Approximate values from a learned model for real and hypothetical materials (not first-principles results).

ML-DFT-r2SCAN run on TiAlSiB in P1 finished: electrical resistivity at 300 K = 21.3 μΩ-cm
ML-DFT-r2SCAN run on amorphous W51Ge26Co23 oxide (remark: a learned potential made the glass) finished: εs = 8.8
ML-r2SCAN with HSE06's shift run on amorphous Hf59Sb41 oxynitride with 45% N (remark: a learned potential made the glass; this method failed a lab check) finished: predicted Tauc bandgap Eg = 2.84 eV
ML-r2SCAN+rVV10 with HSE06 band edges run on film of cubic BeS(100) on cubic InP(110) finished: ΔEv (BeS relative to InP) = -1.07 eV
ML-r2SCAN+rVV10 with HSE06 band edges run on Fm-3m SrF2(111) on I-42d CuGaSe2(101) finished: ΔEv (SrF₂ relative to CuGaSe₂) = -4.75 eV
ML-DFT-r2SCAN run on ZrAl₂Ga₂Pd₅ in P-6 finished: ΔEf = -0.77 eV atom⁻¹
ML-r2SCAN+rVV10 run on monolayer ZrNCl on Pd(110) finished: unrelaxed W_sep = 0.65 J/m^2
ML-r2SCAN+rVV10 with HSE06 band edges run on PtTe/1L-WSSe (Se side down) (remark: this method failed a lab check) finished: Schottky barrier height for electrons = 1.44 eV
ML-r2SCAN+rVV10 run on GeS₂ homobilayer (remark: this method failed a lab check) finished: W_sep = 0.243 J/m^2
ML-DFT-r2SCAN run on NaIn₂AsS₂ (001) in I-4m2 finished: E_vac − E_VBM = 3.52 eV
ML-DFT-r2SCAN run on glassy W₂₁Ge₁₁Se₆₈ (at.%) (remark: a learned potential made the glass) finished: εs = 10.5
ML-r2SCAN+rVV10 run on monoclinic LaVO₄(001) covered by fluorite-type NiSi₂(111) (remark: this method failed a lab check) finished: ideal work of separation = 0.89 J/m^2